Estimates from a network trained on simulations for known or invented materials (not first-principles results)

Task: estimate the ML-r²SCAN+rVV10 result for amorphous As0.39Se0.29S0.32 (remark: a learned potential made the glass).
Answer: density 3.73 g cm⁻³

Task: estimate the ML-r²SCAN+rVV10 result for amorphous Zn0.51Si0.23In0.17Al0.09O1.36 (remark: a learned potential made the glass).
Answer: density 4.74 g cm⁻³